Machine-learning estimates, not calculations

zinc-blende GaAs, zinc substituting for gallium beside substitutional lithium on the gallium sublattice
functional: surrogate HSE06
remark: shallow levels aren't counted
thermodynamic -1/-2 level above the valence band: 0.36 eV

InGaZnO4 in P2/m, nearest-neighbour configuration of Li occupying one Ga site and the Co_i defect, an ordered alloy
functional: ML-estimated HSE06
remark: shallow levels aren't counted
ε(+1/0) referenced to the valence band edge: 1.25 eV

α-quartz SiO2, nearest-neighbour pair of the P-on-O substitution and interstitial Be
functional: estimated HSE06
remark: shallow levels aren't counted
transition level above valence band (+2/+1): 1.27 eV

hexagonal La2O3, interstitial C next to interstitial F
functional: ML-HSE06
remark: shallow levels aren't counted
+1/-1 thermodynamic level (from VBM): 3.2 eV

wurtzite GaN, F at a site normally held by N paired with Hf on the Ga sublattice at nearest-neighbour distance
functional: estimated HSE06
remark: shallow levels aren't counted
+3/+1 charge-state transition energy above the VBM: 1.89 eV

rutile (TiO₂), complex of vanadium in an interstitial position and a substitutional Mg impurity at the Ti site
functional: estimated HSE06 hybrid DFT
remark: shallow levels aren't counted
transition level above valence band (-1/-2): 3.12 eV

rock-salt MgO, F in place of one O atom next to a missing Mg atom
functional: estimated HSE06
remark: shallow levels aren't counted
energy of the +1/0 transition above the valence band top: 0.35 eV

tetragonal rutile SnO2, beryllium atom occupying a tin site next to calcium at a tin site
functional: ML-predicted HSE06
remark: shallow levels aren't counted
energy of the -2/-3 transition above the valence band top: 2.22 eV

monoclinic HfO2 in P21/c, Ag_Hf-N_i complex
functional: surrogate HSE06
remark: shallow levels aren't counted
-4/-6 charge-state transition energy above the VBM: 4.21 eV

4H-SiC, single H interstitial directly beside one Ge atom in place of a host Si atom
functional: ML-predicted HSE06
remark: shallow levels aren't counted
thermodynamic charge transition level (+1/-1) from the valence band: 1.85 eV

monoclinic ZrO2 in P21/c, Fe on Zr's site next to interstitial H
functional: ML-HSE06
remark: shallow levels aren't counted
-1/-3 level, VBM-referenced: 4.61 eV

wurtzite AlN, nearest-neighbor pair of a Sn_Al substitution and substitutional Nb on the Al sublattice
functional: ML-estimated HSE06
remark: shallow levels aren't counted
transition level above valence band (+1/0): 4 eV

β-Si3N4, Al_Si-Zr_Si pair
functional: ML-predicted HSE06
remark: shallow levels aren't counted
-1/-2 level relative to the VBM: 5.03 eV

HfSiO4 in I41/amd, Ge on Si's site next to La on Hf's site
functional: ML-HSE06
remark: shallow levels aren't counted
transition level for +1/0 relative to the VBM: 0.15 eV

BN in F-43m, Sc replacing a B atom next to a Cl interstitial
functional: ML-predicted HSE06
remark: shallow levels aren't counted
ε(0/-1) above the valence band maximum: 4 eV

bulk 2H-MoS2, Y on the Mo site beside B at a Mo site
functional: ML-estimated HSE06
remark: shallow levels aren't counted
thermodynamic -2/-3 level above the valence band: 1.13 eV

Si2N2O in Cmc21, Be on the Si sublattice as a nearest neighbour of In substituting for Si
functional: estimated HSE06
remark: shallow levels aren't counted
ε(-2/-3) above the valence band maximum: 3.02 eV

tetragonal SrTiO3, Na_Sr-W_Ti pair
functional: surrogate HSE06
remark: shallow levels aren't counted
transition level above valence band (+1/0): 3.02 eV

Cu2O in Pn-3m, missing O atom beside Re substituting for Cu
functional: surrogate HSE06
remark: shallow levels aren't counted
transition level above valence band (+2/+1): 0.73 eV

beta-Ga2O3, Ga on O's site next to Ta on Ga's site
functional: surrogate HSE06
remark: shallow levels aren't counted
energy of the +7/+5 transition above the valence band top: 1.05 eV

2H-WSe2, Fe_W-Ga_W complex
functional: ML-predicted HSE06
remark: shallow levels aren't counted
location of ε(-1/-2) above the valence band edge: 0.63 eV

α-Al2O3, substitutional yttrium on the aluminum sublattice beside beryllium at an aluminum site
functional: estimated HSE06
remark: shallow levels aren't counted
thermodynamic charge transition level (+1/0) from the valence band: 1.01 eV

bixbyite Y2O3, Hf_Y-Mn_i pair
functional: ML-predicted HSE06
remark: shallow levels aren't counted
-1/-2 level, VBM-referenced: 5.64 eV

zinc-blende SiGe in F-43m, Ag on Si's site next to P on Si's site, an ordered alloy
functional: ML-estimated HSE06
remark: shallow levels aren't counted
0/-1 level relative to the VBM: 0.56 eV

germanium, complex of C replacing a Ge atom and Te on the Ge site
functional: estimated HSE06
remark: shallow levels aren't counted
ε(+1/0) − E_V: 0.5 eV

cubic Sc2O3 in Ia-3, complex of Li at a Sc site and Na substituting for Sc
functional: ML-predicted HSE06
remark: shallow levels aren't counted
transition level for -2/-3 relative to the VBM: 2.04 eV

cubic CdTe, V_Te vacancy beside yttrium at a cadmium site
functional: ML-HSE06
remark: shallow levels aren't counted
(0/-1) level measured from the valence band maximum: 1.51 eV

alpha-CaF2, Mg_Ca-Si_F pair
functional: ML-estimated HSE06
remark: shallow levels aren't counted
location of ε(+1/0) above the valence band edge: 4.84 eV

In0.5Ga0.5As, with In and Ga in alternate (001) planes (the real alloy is mostly random), Ba on Ga's site next to Mg on In's site
functional: ML-HSE06
remark: shallow levels aren't counted
ε(0/-1) above the valence band maximum: 0.47 eV

wurtzite BeO, nearest-neighbor pair of substitutional P on the O sublattice and a B atom occupying a Be site
functional: ML-HSE06
remark: shallow levels aren't counted
energy of the -2/-4 transition above the valence band top: 8.79 eV

bixbyite In2O3, interstitial C next to interstitial O
functional: ML-predicted HSE06
remark: shallow levels aren't counted
E(+4/+2) − E_VBM: 0.87 eV

cubic ZnS, substitutional Si on the Zn site as a nearest neighbour of one Cl atom in place of a host S atom
functional: surrogate HSE06
remark: shallow levels aren't counted
(+3/+1) level measured from the valence band maximum: 1.52 eV